Crystal	Functional	Free energy of segregation to grain boundaries [eV]
Zr dissolved in Al at 850 K	ML-r²SCAN	-0.42
Sb in Ru at 550 K	ML-r²SCAN	-0.78
Y dissolved in Co at 550 K	ML-r²SCAN	-1.52
C dissolved in Mo at 650 K	ML-r²SCAN	-2.25
Y dissolved in Ag at 700 K	ML-r²SCAN	-0.39
Pt dissolved in Rh at 700 K	ML-r²SCAN	-0.22
Mg dissolved in Ru at 400 K	ML-r²SCAN	-0.60
V dissolved in Al at 750 K	ML-r²SCAN	-0.22